ML-r²SCAN predicts that ScTiMo2 (P4/mmm) has a 700–1350 nm absorption cross section per volume of a sphere in water in the small-particle limit of 4.4 μm²/μm³.

ML-r²SCAN gives TaHfAu (P21/m) a 700–1350 nm absorption cross section per volume of a sphere in water in the small-particle limit of 5.2 μm²/μm³.

ML-r²SCAN predicts that LiCaSi2 (Amm2) has a 700–1350 nm absorption cross section per volume of a sphere in water in the small-particle limit of 8.5 μm²/μm³.

ML-r²SCAN gives Hf2Al6Si (C2/m) a 700–1350 nm absorption cross section per volume of a sphere in water in the small-particle limit of 3.4 μm²/μm³.

ML-r²SCAN predicts that Y6Mg4Ga15Pd10 (P-6m2) has a 700–1350 nm absorption cross section per volume of a sphere in water in the small-particle limit of 4.7 μm²/μm³.

ML-r²SCAN predicts that BaCu4Si3Pd31 (Cmcm) has a 700–1350 nm absorption cross section per volume of a sphere in water in the small-particle limit of 4.3 μm²/μm³.

ML-r²SCAN gives SrAuSn4 (Cmcm) a 700–1350 nm absorption cross section per volume of a sphere in water in the small-particle limit of 3.5 μm²/μm³.

ML-r²SCAN gives Zr2Fe2Ge (C2/c) a 700–1350 nm absorption cross section per volume of a sphere in water in the small-particle limit of 4.5 μm²/μm³.

ML-r²SCAN gives Ca3Zn6Ga5 (Immm) a 700–1350 nm absorption cross section per volume of a sphere in water in the small-particle limit of 4.4 μm²/μm³.

ML-r²SCAN gives CuGa (Pnma) a 700–1350 nm absorption cross section per volume of a sphere in water in the small-particle limit of 3.1 μm²/μm³.

ML-r²SCAN gives Sc8PTe3O3 (R-3m) a 700–1350 nm absorption cross section per volume of a sphere in water in the small-particle limit of 8.3 μm²/μm³.

ML-r²SCAN gives Y3RhAu2In3 (P-62m) a 700–1350 nm absorption cross section per volume of a sphere in water in the small-particle limit of 6.3 μm²/μm³.